Surrogate-model predictions

According to ML-r2SCAN+rVV10, TaN(10-11) [P-62m]/CoGe(110) has an interface separation energy of 3.22 J m⁻².
According to ML-r2SCAN+rVV10, Pm-3m Cu3Au(100) on P42/mnm TiO2(100) (remark: this method failed a lab check: work of separation) has an interface separation energy of 1.07 J m⁻².
At the ML-r2SCAN+rVV10 level, Pd(111)/GeAsSe(001) (remark: this method failed a lab check: work of separation) shows an interface separation energy of 1.59 J m⁻².
According to ML-r2SCAN+rVV10, Cmcm CaAg(001) on R-3m KNdS2(0001) (remark: this method failed a lab check: work of separation) has an interface separation energy of 0.36 J m⁻².
At the ML-r2SCAN+rVV10 level, PdCoO2(0001)/Ni3Si(111) shows an interface separation energy of 4.76 J m⁻².
According to ML-r2SCAN+rVV10, ZrTe3(10-1)/Hf3Te2(001) has an interface separation energy of 0.33 J m⁻².
At the ML-r2SCAN+rVV10 level, SnSe(010) [Cmcm]/Si(100) shows an interface separation energy of 1.04 J m⁻².
According to ML-r2SCAN+rVV10, β-Co(111)/Pt2Ge(10-10) has an interface separation energy of 3.72 J m⁻².